ML-DFT (r2SCAN) gives rubidium perrhenate (I4₁/a) (at 300 K) a median free path (heat carriers) of 7.1 nm.